Approximate values from a learned model for known or invented materials (not first-principles results).

[ML-r²SCAN+U] orthorhombic nickel tantalum oxide NiTa₂O₆ (Pnnm) (remark: without LO-TO splitting): maximum zone-center phonon frequency (no LO-TO splitting) = 897 1/cm
[ML-HSE06] orthorhombic BaSr₃P₄H₄O₁₂ (Pbcn) (remark: without LO-TO splitting): maximum zone-center phonon frequency (no LO-TO splitting) = 2499 1/cm
[ML-r2SCAN] orthorhombic Mg₃Cd₆Ir₂W intermetallic (Immm) (remark: without LO-TO splitting): maximum zone-center phonon frequency (no LO-TO splitting) = 281 1/cm
[ML-r2SCAN] monoclinic La₃ScSb₄O₁₂ (Pm) (remark: without LO-TO splitting): maximum zone-center phonon frequency (no LO-TO splitting) = 700 1/cm
[ML-r²SCAN+U] monoclinic magnesium zinc oxide MgZn₄O₅ (P2₁) (remark: without LO-TO splitting): maximum zone-center phonon frequency (no LO-TO splitting) = 570 1/cm
[ML-r²SCAN+rVV10] monoclinic BiPO₃ (P2₁/c) (remark: without LO-TO splitting): maximum zone-center phonon frequency (no LO-TO splitting) = 1049 1/cm
[ML-r²SCAN+U+rVV10] monoclinic C₄H₆ZnO₆ (P2₁/c) (remark: without LO-TO splitting): maximum zone-center phonon frequency (no LO-TO splitting) = 3347 1/cm
[ML-r2SCAN] trigonal francium strontium calcium fluoride FrSr₃Ca₄F₈ (P3̄m1) (remark: without LO-TO splitting): maximum zone-center phonon frequency (no LO-TO splitting) = 343 1/cm
[ML-r²SCAN+rVV10] trigonal barium magnesium arsenide BaMg₂As₂ (P3̄m1) (remark: without LO-TO splitting): maximum zone-center phonon frequency (no LO-TO splitting) = 268 1/cm
[ML-r2SCAN] CsTlSiS3 (C2/m) (remark: without LO-TO splitting): maximum zone-center phonon frequency (no LO-TO splitting) = 575 1/cm
[ML-HSE06] Ta4Sn3MoPbO18 (P-1) (remark: without LO-TO splitting): maximum zone-center phonon frequency (no LO-TO splitting) = 943 1/cm
[ML-r2SCAN] trigonal lanthanum copper telluride LaCuTe₂ (P3m1) (remark: without LO-TO splitting): maximum zone-center phonon frequency (no LO-TO splitting) = 160 1/cm
[ML-r2SCAN] orthorhombic yttrium cobalt germanide Y₆Co₂Ge (Immm) (remark: without LO-TO splitting): maximum zone-center phonon frequency (no LO-TO splitting) = 223 1/cm
[ML-r2SCAN] orthorhombic La₂CuZn₃ intermetallic (Fmmm) (remark: without LO-TO splitting): maximum zone-center phonon frequency (no LO-TO splitting) = 188 1/cm
[ML-r2SCAN] monoclinic Tb₂Te₄O₁₁ (C2/c) (remark: without LO-TO splitting): maximum zone-center phonon frequency (no LO-TO splitting) = 797 1/cm
[ML-r2SCAN] monoclinic GaPO₄ (P2₁/c) (remark: without LO-TO splitting): maximum zone-center phonon frequency (no LO-TO splitting) = 1195 1/cm
[ML-r²SCAN+rVV10] Ba2MgBiSi (P21/m) (remark: without LO-TO splitting): maximum zone-center phonon frequency (no LO-TO splitting) = 330 1/cm
[ML-r²SCAN+rVV10] monoclinic P₆H₆ClNO₂ (P2₁/m) (remark: without LO-TO splitting): maximum zone-center phonon frequency (no LO-TO splitting) = 2822 1/cm
[ML-r²SCANh] trigonal scandium bismuth oxide Sc₄Bi₂O₉ (P3̄c1) (remark: without LO-TO splitting): maximum zone-center phonon frequency (no LO-TO splitting) = 675 1/cm
[ML-r²SCAN+rVV10] triclinic Nb₂MoS₄O₂ (P1̄) (remark: without LO-TO splitting): maximum zone-center phonon frequency (no LO-TO splitting) = 606 1/cm
[ML-HSE06] monoclinic BaCuBSn₃ (P2₁) (remark: without LO-TO splitting): maximum zone-center phonon frequency (no LO-TO splitting) = 636 1/cm
[ML-r²SCAN+rVV10] RbTl(SeH)2 (I4/m) (remark: without LO-TO splitting): maximum zone-center phonon frequency (no LO-TO splitting) = 2362 1/cm
[ML-r²SCAN+rVV10] rhombohedral C₇H₆CuMo₂N₄O₇ (R3c) (remark: without LO-TO splitting): maximum zone-center phonon frequency (no LO-TO splitting) = 3253 1/cm
[ML-r2SCAN] RbGaF4 (P4/mmm) (remark: without LO-TO splitting): maximum zone-center phonon frequency (no LO-TO splitting) = 585 1/cm
[ML-r2SCAN] monoclinic NbO(PO₄) (P2₁/c) (remark: without LO-TO splitting): maximum zone-center phonon frequency (no LO-TO splitting) = 1190 1/cm
[ML-r²SCAN+rVV10] monoclinic Li₂Mg₂TiCd₆S₁₁ (P2/c) (remark: without LO-TO splitting): maximum zone-center phonon frequency (no LO-TO splitting) = 367 1/cm
[ML-r2SCAN] hexagonal sodium iron sulfide Na₆FeS₄ (P6₃mc) (remark: without LO-TO splitting): maximum zone-center phonon frequency (no LO-TO splitting) = 315 1/cm
[ML-r2SCAN] tetragonal calcium manganese selenide Ca₃MnSe₄ (P4/mbm) (remark: without LO-TO splitting): maximum zone-center phonon frequency (no LO-TO splitting) = 246 1/cm
[ML-HSEsol] monoclinic RbAlAgAs₃S₇ (Pm) (remark: without LO-TO splitting): maximum zone-center phonon frequency (no LO-TO splitting) = 465 1/cm
[ML-r2SCAN] TiCrP (P-62m) (remark: without LO-TO splitting): maximum zone-center phonon frequency (no LO-TO splitting) = 452 1/cm
[ML-r2SCAN] triclinic barium gallium iridium oxide Ba₃GaIrO₆ (P1̄) (remark: without LO-TO splitting): maximum zone-center phonon frequency (no LO-TO splitting) = 637 1/cm
[ML-r2SCAN] Pd2P (P4/nbm) (remark: without LO-TO splitting): maximum zone-center phonon frequency (no LO-TO splitting) = 368 1/cm